# Learned estimates of DFT results for real and hypothetical materials

With ML-r2SCAN+rVV10 with HSE06 band edges, we obtain for a vacant Y site (VY) in HfY₃Li₃S₈ (R3̄m) (under the most favorable growth conditions for the defect) (remark: further charges may be stable) an E_form at the VBM (q = 0) of 3.27 eV.

Calculations on Li on Sn's site in TiSnO3 (P21/m) (in the growth that favours it most) with ML-r2SCAN+rVV10 with HSE06 band edges (remark: further charges may be stable) yield an E_form at the VBM (q = 0) of 1.38 eV.

Calculations on antisite Cu on the Ta sublattice (CuTa) in trirutile Ta₂CuO₆ (under the most favorable growth conditions for the defect) with ML-r2SCAN with HSE06 band edges (remark: further charges may be stable) yield an E_form at the VBM (q = 0) of 2.86 eV.

Calculations on a native Cu interstitial (Cuᵢ) in Cu₂BaS₂ (Fddd) (under the most favorable growth conditions for the defect) with ML-r2SCAN+rVV10 with HSE06 band edges (remark: further charges may be stable) yield an E_form at the VBM (q = 0) of 2.14 eV.

Calculations on interstitial H in MoAs2 (R3m) (in the growth that favours it most) with ML-r2SCAN+rVV10 with HSE06 band edges (remark: further charges may be stable) yield an E_form at the VBM (q = 0) of 1.96 eV.

Calculations on Te-site N (NTe) in ordered CdTe₀.₂₅Se₀.₇₅ (R3m) (under the most favorable growth conditions for the defect) with ML-r2SCAN+rVV10 with HSE06 band edges (remark: further charges may be stable) yield an E_form at the VBM (q = 0) of 2.90 eV.

Calculations on antisite Zn on the Hg sublattice (ZnHg) in Hg₂ZnSe₃ (Cc) (under the most favorable growth conditions for the defect) with ML-r2SCAN with HSE06 band edges (remark: further charges may be stable) yield an E_form at the VBM (q = 0) of 0.00 eV.

Calculations on interstitial N in Sr6CaMg2Zn3N8 (P312) (in the growth that favours it most) with ML-r2SCAN with HSE06 band edges (remark: further charges may be stable) yield an E_form at the VBM (q = 0) of 2.58 eV.

With ML-r2SCAN with HSE06 band edges, we obtain for As on O's site in YMgAsO (P4/nmm) (in the growth that favours it most) (remark: further charges may be stable) an E_form at the VBM (q = 0) of 4.01 eV.

Calculations on interstitial H in SnGeO4 (I41md) (in the growth that favours it most) with ML-r2SCAN with HSE06 band edges (remark: further charges may be stable) yield an E_form at the VBM (q = 0) of 1.16 eV.

Calculations on Si on Ga's site in Tm3Ga5O12 (Ia-3d) (in the growth that favours it most) with ML-r2SCAN with HSE06 band edges (remark: further charges may be stable) yield an E_form at the VBM (q = 0) of 1.46 eV.

With ML-r2SCAN with HSE06 band edges, we obtain for Li-site Ca (CaLi) in LiGeBO₄ (I4̄) (under the most favorable growth conditions for the defect) (remark: further charges may be stable) an E_form at the VBM (q = 0) of 3.45 eV.